compound & space group & case & functional & ionization energy [eV] \\
\hline
Ga$_2$S$_3$ & P4/mmm & (101)-oriented surface & ML-DFT-r2SCAN & 6.22 \\
RaSe$_2$ & I4/mmm & (001)-oriented surface & ML-r2SCAN+rVV10 & 5.16 \\
WCu$_2$O$_5$ & C2/m & (11$\bar{1}$)-oriented surface & ML-r2SCAN+rVV10 & 6.60 \\
Cu$_4$O$_9$P$_2$ & P$\bar{1}$ & (010)-oriented surface & ML-DFT-r2SCAN & 6.88 \\
Fe$_2$CdS$_4$ & Fd$\bar{3}$m & (311)-oriented surface & ML-r2SCAN+U+rVV10 & 5.80 \\
CdBSbS & Pca2$_1$ & (010)-oriented surface & ML-r2SCAN+rVV10 & 4.82 \\
Ga$_2$SbAs & Pna2$_1$ & (120)-oriented surface & ML-r2SCAN+rVV10 & 4.87 \\
CuBe2GaSe4 & I-42m & (102) surface & ML-r2SCAN+rVV10 & 5.43 \\
Cs2CuTaSe4 & P2/c & (010) surface & ML-r2SCAN+rVV10 & 4.16 \\
VHfI$_6$ & P$\bar{3}$1m & (10$\bar{1}$0)-oriented surface & ML-r2SCAN+U & 5.92 \\
AlInBeSiP$_4$ & I$\bar{4}$ & (103)-oriented surface & ML-DFT-r2SCAN & 5.60 \\
BFO₃SrZn & P-6 & (12-30) surface & ML-r2SCAN+rVV10 & 5.59 \\